# Values estimated by a neural network for materials that may not exist (not first-principles results)

We ran ML-r2SCAN+rVV10 on Se and Ge on each other's sites in La5Ge3Se in P63/mcm (charge: 0) and found that its antisite pair formation energy (nearby sites) is 0.7 eV. We ran ML-DFT-r2SCAN on Ni and Ti on each other's sites in TiNiP in P-62m (charge: 0) and found that its antisite pair formation energy (nearby sites) is 2.0 eV.